Output of a DFT surrogate for materials that may not exist (not simulated directly).

With ML-r²SCAN with HSE06 band edges, we obtain for the V/β-Ga₂O₃(001) interface (remark: this method failed a lab check) an electron barrier of 0.0 eV.
Calculations on the Ag₃Sn/c-BN(001) interface with ML-r²SCAN with HSE06 band edges (remark: this method failed a lab check) yield an electron barrier of 3.2 eV.
Calculations on the Mo₂N/GaN(0001) interface with ML-r²SCAN with HSE06 band edges (remark: this method failed a lab check) yield an electron barrier of 1.0 eV.
Calculations on Ti3Pd5 on AlN(0001) with ML-r²SCAN with HSE06 band edges (remark: this method failed a lab check) yield an electron barrier of 2.9 eV.